Estimated by a model fitted to DFT

## monoclinic HfO2 (space group P21/c), 1NN complex of the H_i defect with Cu on the Hf sublattice
surrogate HSE06 results
defect-pair binding energy for Cu_Hf(-3) + H_i(-1) → Cu_Hf–H_i(-4): -0.16 eV

## silicon, iron interstitial beside a vacant silicon site
surrogate HSE06 results
energy released by the reaction v_Si(0) + Fe_i(+1) → v_Si–Fe_i(+1): 1.51 eV

## 4H-SiC, P on the Si site next to interstitial Mn
ML-estimated HSE06 results
binding energy associated with P_Si(+1) + Mn_i(+1) → P_Si–Mn_i(+2): -0.26 eV

## Al2O3, diffusing Ag interstitials in the 0 charge state, corundum
ML-predicted r2SCAN results
migration barrier: 1.31 eV